Estimated by a model fitted to DFT

At the ML-predicted r2SCAN+rVV10 level, Fd-3m LuRh2(110) on P42/nmc HfO2(001) (remark: this method failed a lab check: work of separation) shows a work of separation W_sep of 2.07 J/m^2.